| compound | space group | method | compression modulus [GPa] |
|---|---|---|---|
| Ba3GaN3H2 | P21 | ML-DFT (r2SCAN) | 45 |
| La7Zr3Ge6Rh6 | Cmcm | ML-DFT (r2SCAN) | 93 |
| Sc3CS | C2/m | ML-DFT (PBEsol) | 100 |
| NpCr2Si2 | I4/mmm | ML-DFT (PBEsol) | 150 |
| C12H14N2O8S2 | P21/c | ML-r2SCAN+rVV10 | 16 |
| Sr7In16RhAu6 | P-6 | ML-DFT (r2SCAN) | 53 |
| CaY8In7Te24 | R3m | ML-DFT (r2SCAN) | 24 |
| PrScAu2InSn | P-4m2 | ML-DFT (r2SCAN) | 88 |